amorphous Hf61Si39 oxynitride with 46% N by ML-DFT (r2SCAN) (remark: a learned potential made the glass) → total dielectric constant (electronic + ionic) 16.3
yttrium silver selenide Y2AgSe in P63/mmc by ML-DFT (r2SCAN) → Drude plasma energy ħΩ_p 2.87 eV
In3Mg3ReGe2O9 in R-3 by ML-r²SCANh (remark: without LO-TO splitting) → top zone-centre optical mode 758 cm^-1
aluminum in iridium at 400 K by ML-DFT (r2SCAN) → free energy change per solute atom on segregation from the bulk to grain boundaries -0.28 eV
V (100) on La2Zr2O7 (110) by ML-r²SCAN+rVV10 (remark: this method failed a lab check) → work of separation per unit area 1.44 J/m²
InAs/In0.5625Ga0.4375As0.875P0.125 on InP(110) by ML-HSE06 + spin-orbit coupling (remark: this method failed a lab check) → barrier height for holes going from InAs to In0.5625Ga0.4375As0.875P0.125 0.23 eV
bilayer TiIn2S4 by ML-r²SCAN+rVV10 (remark: this method failed a lab check) → separation energy per unit area 0.319 J/m²
gold gallium nitride AuGa3N4 in Cm by ML-DFT (r2SCAN) (remark: without LO-TO splitting) → top zone-centre optical mode 762 cm^-1
O4Se3Y4 in Amm2 by ML-DFT (r2SCAN) → m_h* 0.53 mₑ
ErAu–BP (110) interface by ML-DFT (r2SCAN) → specific interfacial energy 0.72 J/m²
strontium ruthenium oxide SrRu2O8 in C2/m by ML-r²SCAN+rVV10 → predicted bandgap energy 0.00 eV
OSb2Te2(110) surface in Pccn by an ML model of the study of adsorption in HSE06+D4 (starting from r²SCAN+rVV10's structures) → HSE06-D4 adsorption energy of CO -0.17 eV
Zr2Cu2P3 in C2/m by ML-DFT (r2SCAN) → bulk resistivity at room temperature 47 micro-ohm cm
LaMoS12Ta3W2 in P-1 by ML-r²SCAN+rVV10 → m_h* 1.23 mₑ
glassy Sn–Sb–Te (5 at.% Sn, 56 at.% Sb and 39 at.% Te) by ML-r²SCAN+rVV10 (remark: a learned potential made the glass) → E 25.5 GPa
AsF7Ge in P21/m by ML-hybrid DFT (HSE06) → predicted bandgap energy 6.65 eV
Ti37Nb4N19O6 in Cm by ML-DFT (r2SCAN) → bulk modulus B_0 225 GPa
monolayer HfSe2 on a NbSe2 electrode by ML-r²SCAN+rVV10 with HSE06 band edges (remark: this method failed a lab check) → n-type Schottky barrier height 0.88 eV
hexagonal C (0001) on rhombohedral MoS2 (0001) by ML-r²SCAN+rVV10 (remark: this method failed a lab check) → work of separation per unit area 0.33 J/m²
intermetallic Pt2NiIn(010) surface in Cmcm by ML-DFT (r2SCAN) → WF 4.60 eV
amorphous Sb23As18Ge5Se54 by ML-DFT (r2SCAN) (remark: a learned potential made the glass) → total dielectric constant (electronic + ionic) 17.8
glassy Al–Si–B (8 at.% Al, 47 at.% Si and 45 at.% B) by ML-DFT (r2SCAN) (remark: a learned potential made the glass; the modulus is about 15% above a fully relaxed glass's) → E 125 GPa
Pu2Si3Sb3Ru2 in Cmmm by ML-DFT (r2SCAN) → bulk modulus B_0 103 GPa
intermetallic Sr4Zn3Sc8 in C2/m by ML-DFT (r2SCAN) → Drude plasma energy ħΩ_p 1.45 eV